Values estimated by a neural network for possibly hypothetical materials (not simulated directly):

We ran ML-RPBE on a (1 1 1)-oriented surface of nickel iron sulfide NiFe₂S₄ (C2/m, monoclinic) and found that its adsorption energy of N by RPBE is 1.51 eV. We ran ML-RPBE on titanium cobalt antimonide(30-32) surface (P-62m, hexagonal) and found that its adsorption energy of H by RPBE is -0.85 eV. When a (1 1 0)-oriented surface of Np-Ta-Al compound Np₁₃Ta₁₂Al₄ (I-43m, cubic) is calculated with ML-RPBE, the adsorption energy of H by RPBE is -0.79 eV. We ran ML-RPBE on a (1 1 0)-oriented surface of Ti-Ta-W-Rh compound TiTaWRh (F-43m, cubic) and found that its adsorption energy of S by RPBE is -2.99 eV. We ran ML-RPBE on a (10-11)-oriented surface of Na-Sn compound Na₅Sn₂ (R-3m, rhombohedral) and found that its adsorption energy of CO by RPBE is -0.27 eV. When columbium(1 1 0) surface (Im-3m, cubic) is calculated with ML-r²SCAN, the adsorption energy of F by r2SCAN is -2.16 eV. When a (2 2 1)-oriented surface of In-Ga-Al compound InGa₂Al (P4/mmm, tetragonal) is calculated with an ML model of the study of adsorption in HSE06 (starting from r2SCAN's structures), the adsorption energy of S by HSE06 is -0.99 eV. We ran ML-r²SCAN on a (1 1 1)-oriented surface of calcium zinc fluoride CaZn₂F₆ (P4₂/mnm, tetragonal) and found that its adsorption energy of CO by r2SCAN is -0.46 eV. We ran ML-RPBE on Bi₂SbTe(0001) surface (R-3m, rhombohedral) and found that its adsorption energy of OH by RPBE is 0.58 eV. We ran ML-RPBE on a (1 0 0)-oriented surface of Ba-Rh-Pt-Bi compound Ba₂RhPtBi₄ (Amm2, orthorhombic) and found that its adsorption energy of H by RPBE is -0.03 eV. We ran ML-r²SCAN on a (1 1 1)-oriented surface of tungsten chromium nitride W₃Cr₃N (Fd-3m, cubic) and found that its adsorption energy of F by r2SCAN is -2.18 eV. When a (1 0 3)-oriented surface of Dy-Au-Al compound DyAu₂Al₂ (P4/nmm, tetragonal) is calculated with an ML model of the study of adsorption in HSE06 (starting from r2SCAN's structures), the adsorption energy of F by HSE06 is -2.21 eV. When the (010) surface of NaCrW2O8 (P2/c) is calculated with ML-r²SCAN, the adsorption energy of H by r2SCAN is 0.15 eV. We ran an ML model of the study of adsorption in HSE06+D4 (starting from r2SCAN's structures) on the (11-21) surface of Ti3Co3SiP2 (P-62m) and found that its adsorption energy of CO by HSE06+D4 is -2.55 eV. When a (1 1 1)-oriented surface of nickel bismuth oxide NiBi₄O₉ (P2/c, monoclinic) is calculated with an ML model of the study of adsorption in HSE06+D4 (starting from r2SCAN's structures), the adsorption energy of H by HSE06+D4 is -2.14 eV. When the (40-1) surface of RhPt2Ga8 (C2/m) is calculated with an ML model of the study of adsorption in HSE06 (starting from r2SCAN's structures), the adsorption energy of H by HSE06 is -0.13 eV. When a (0 0 1)-oriented surface of Sr-Rh-Ga compound SrRh₂Ga₃ (Cmcm, orthorhombic) is calculated with an ML model of the study of adsorption in HSE06+D4 (starting from r2SCAN+rVV10's structures), the adsorption energy of O by HSE06+D4 is -0.70 eV. We ran ML-RPBE on a (0 1 1)-oriented surface of Sc-Zn-Ga compound Sc₃Zn₄Ga₄ (Immm, orthorhombic) and found that its adsorption energy of N by RPBE is -0.76 eV. When a (0 0 1)-oriented surface of Ti-Nb-Pt compound Ti₂NbPt₉ (P4/mmm, tetragonal) is calculated with an ML model of the study of adsorption in HSE06+D4 (starting from r2SCAN's structures), the adsorption energy of OH by HSE06+D4 is -1.14 eV. We ran ML-r²SCAN on the (104) surface of Li3PdCu4 (P4/mmm) and found that its adsorption energy of H by r2SCAN is -0.55 eV. We ran ML-RPBE on Ga₄Te₃Se₃(11-20) surface (R3m, rhombohedral) and found that its adsorption energy of H by RPBE is 0.38 eV. When the (010) surface of Li4Cu8Ag3Pd (Cm) is calculated with ML-RPBE, the adsorption energy of H by RPBE is -0.25 eV. We ran ML-r²SCAN on a (0001)-oriented surface of Ca-Y-Zn-Ag compound Ca₉Y₃Zn₂Ag₁₂ (R-3m, rhombohedral) and found that its adsorption energy of F by r2SCAN is -2.96 eV. We ran ML-r²SCAN on the (001) surface of PdIr2Ni (P4/mmm) and found that its adsorption energy of C by r2SCAN is 1.91 eV.